Estimated by a model fitted to DFT

Q: What does ML-estimated r2SCAN+rVV10 give for hexagonal Zr$_5$Al$_3$C(10$\bar{1}$0) deposited on orthorhombic Nb$_2$B$_3$(010)?
A: The work per unit area to separate the interface into two free surfaces is 3.72 J/m².

Q: What does ML-estimated r2SCAN+rVV10 give for rock-salt LiF(100) deposited on cubic CsCl(110)?
A: The work per unit area to separate the interface into two free surfaces is 0.27 J/m².

Task: estimate the ML-estimated r2SCAN+rVV10 result for CuPd(110) on TaN-ended TaN(0001) (ε-TaN structure) (remark: this method has passed no lab check, and failed one on pairs that react).
Answer: reversible work per unit area to separate the interface into two free surfaces 2.33 J/m²

Task: estimate the ML-estimated r2SCAN+rVV10 result for tetragonal Ta$_2$B(001) deposited on tetragonal ZrAl$_3$(001).
Answer: work per unit area to separate the interface into two free surfaces 4.27 J/m²

Q: What does ML-estimated r2SCAN+rVV10 give for Fm-3m TaC(100) on Pm-3m BaMoO3(110)?
A: The work per unit area to separate the interface into two free surfaces is 1.17 J/m².

Q: What does ML-estimated r2SCAN+rVV10 give for Pm-3m TmMg(110) on Im-3m Li(110)?
A: The work per unit area to separate the interface into two free surfaces is 1.47 J/m².

Task: estimate the ML-estimated r2SCAN+rVV10 result for I41/amd Sn(110) on I4/mcm W2B(101).
Answer: work per unit area to separate the interface into two free surfaces 3.05 J/m²

Task: estimate the ML-estimated r2SCAN+rVV10 result for hexagonal Ru(10$\bar{1}$0) deposited on CdSb-type ZnAs(001) (remark: this method failed a lab check: work of separation).
Answer: work per unit area to separate the interface into two free surfaces 2.94 J/m²